Within ML-r²SCAN on a learned potential's paths, interstitial S (Sᵢ) diffusion in Y₂MgSc₂CdS₈ (P2₁2₁2₁, #19) (ion charge: -2, path: the easiest) is found to have a migration barrier of 0.54 eV.
Within ML-HSE06 on a learned potential's paths, interstitial Nb (Nbᵢ) diffusion in KNbS₄ (C2/c, #15) (ion charge: 2, path: the easiest) is found to have a migration barrier of 0.90 eV.
Vacancy-mediated N self-diffusion in Ti₄CN₃ (Pm3̄m, #221) (path: the easiest) was studied in ML-r²SCAN on a learned potential's paths, where its migration barrier equals 4.12 eV.
Within ML-r²SCAN on a learned potential's paths, interstitial Hf (Hfᵢ) diffusion in Hf₄Ta₉Nb₃Se₆S₂ (P4/nmm, #129) (path: the easiest) is found to have a migration barrier of 1.31 eV.
Vacancy-mediated Ge self-diffusion in ordered Ge₀.₃₁₂₅Si₀.₆₈₇₅ (P1, #1) (path: the easiest) was studied in ML-r²SCAN on a learned potential's paths, where its migration barrier equals 0.78 eV.
Within ML-r²SCAN on a learned potential's paths, interstitial Sr (Srᵢ) diffusion in SrBi₂O₆ (P3̄1m, #162) (ion charge: 2, path: the easiest) is found to have a migration barrier of 1.06 eV.
Se migration by the interstitial mechanism in CdSe (P63mc) (path: the easiest) was studied in ML-HSE06 on a learned potential's paths, where its migration barrier equals 0.30 eV.
Interstitial Cu (Cuᵢ) diffusion in BaHgCuSe₃ (Cmcm, #63) (ion charge: 1, path: the easiest) was studied in ML-HSE06 on a learned potential's paths, where its migration barrier equals 0.29 eV.
Vacancy-mediated Y self-diffusion in Ca₂Y₂O₅ (P2₁/m, #11) (ion charge: 1, path: the easiest) was studied in ML-r²SCAN on a learned potential's paths, where its migration barrier equals 2.16 eV.
Within ML-HSE06 on a learned potential's paths, vacancy-mediated Cs self-diffusion in Cs₂MoSe₄ (I4/mmm, #139) (ion charge: 1, path: the easiest) is found to have a migration barrier of 0.49 eV.
O migration by the vacancy mechanism in TlAlO2 (Pna21) (charge: 2, path: the easiest) was studied in ML-HSE06 on a learned potential's paths, where its migration barrier equals 0.70 eV.
Within ML-r²SCAN on a learned potential's paths, interstitial Pd (Pdᵢ) diffusion in Ca₂Pd₅As₂ (P1̄, #2) (path: the easiest) is found to have a migration barrier of 0.45 eV.
Ba migration by the vacancy mechanism in Ba4Zr3TiO12 (I4mm) (charge: 2, path: the easiest) was studied in ML-r²SCAN on a learned potential's paths, where its migration barrier equals 4.14 eV.
Interstitial Zn (Znᵢ) diffusion in Li₃Sc₃Zn₈Ru₇Rh₈ (Fm3̄m, #225) (path: the easiest) was studied in ML-r²SCAN on a learned potential's paths, where its migration barrier equals 0.59 eV.
Ba migration by the vacancy mechanism in BaNd2O4 (Pnma) (charge: 2, path: the easiest) was studied in ML-HSE06 on a learned potential's paths, where its migration barrier equals 0.69 eV.
Within ML-HSE06 on a learned potential's paths, Np migration by the vacancy mechanism in Ac6NpO12 (R-3) (charge: 2, path: the easiest) is found to have a migration barrier of 3.06 eV.
Mg migration by the interstitial mechanism in Th2Mg3Si6O19 (P-1) (charge: 2, path: the easiest) was studied in ML-r²SCAN on a learned potential's paths, where its migration barrier equals 1.42 eV.
O migration by the interstitial mechanism in Eu2Pb2O7 (Fd-3m) (charge: -2, path: the easiest) was studied in ML-r²SCAN on a learned potential's paths, where its migration barrier equals 1.13 eV.
Within ML-r²SCAN on a learned potential's paths, interstitial Mg (Mgᵢ) diffusion in MgWO₄ (I4₁/a, #88) (ion charge: 2, path: the easiest) is found to have a migration barrier of 0.78 eV.
Vacancy-mediated Cr self-diffusion in LiCr₂PaO₈ (I4̄m2, #119) (ion charge: 1, path: the easiest) was studied in ML-r²SCAN on a learned potential's paths, where its migration barrier equals 2.25 eV.
Interstitial Ho (Hoᵢ) diffusion in NaHoGeO₄ (Pnma, #62) (ion charge: 2, path: the easiest) was studied in ML-HSE06 on a learned potential's paths, where its migration barrier equals 1.22 eV.
Interstitial F (Fᵢ) diffusion in BaF₂ (Fm3̄m, #225) (ion charge: -1, path: the easiest) was studied in ML-r²SCAN on a learned potential's paths, where its migration barrier equals 0.58 eV.
Vacancy-mediated Li self-diffusion in LiMnAlF₆ (P321, #150) (ion charge: 1, path: the easiest) was studied in ML-HSE06 on a learned potential's paths, where its migration barrier equals 0.64 eV.
Vacancy-mediated Mg self-diffusion in Ca₃Mg₂BeS₆ (P1, #1) (ion charge: 3, path: the easiest) was studied in ML-HSE06 on a learned potential's paths, where its migration barrier equals 1.18 eV.
Within ML-r²SCAN on a learned potential's paths, vacancy-mediated Sr self-diffusion in Sr₂InAlO₅ (P6₃/mmc, #194) (ion charge: 2, path: the easiest) is found to have a migration barrier of 1.46 eV.
Vacancy-mediated As self-diffusion in Zr₃As₂Se₂ (R3̄m, #166) (path: the easiest) was studied in ML-r²SCAN on a learned potential's paths, where its migration barrier equals 1.74 eV.
Interstitial S (Sᵢ) diffusion in CdS (Fm3̄m, #225) (path: the easiest) was studied in ML-r²SCAN on a learned potential's paths, where its migration barrier equals 0.31 eV.
Vacancy-mediated Mn self-diffusion in Mg₆MnN₅ (P6₃/mcm, #193) (ion charge: 2, path: the easiest) was studied in ML-HSE06 on a learned potential's paths, where its migration barrier equals 2.77 eV.
Within ML-r²SCAN on a learned potential's paths, interstitial F (Fᵢ) diffusion in Ba₃La(CN₂)₂F₅ (Cm, #8) (ion charge: -1, path: the easiest) is found to have a migration barrier of 0.38 eV.
Mg migration by the interstitial mechanism in Mg3ZnTe4 (P-43m) (charge: 2, path: the easiest) was studied in ML-r²SCAN+rVV10 on a learned potential's paths, where its migration barrier equals 0.66 eV.
Within ML-r²SCAN on a learned potential's paths, interstitial Zn (Znᵢ) diffusion in NbAlZn (Pnma, #62) (path: the easiest) is found to have a migration barrier of 0.45 eV.
Within ML-r²SCAN on a learned potential's paths, vacancy-mediated O self-diffusion in CaTaAsO₆ (Pna2₁, #33) (ion charge: -2, path: the easiest) is found to have a migration barrier of 1.07 eV.